# Approximate values from a learned model for known or invented materials (not simulated directly)

With ML-r2SCAN, we obtain for a single gallium impurity atom in face-centered cubic Au a solution energy relative to the elemental solute of -0.2 eV.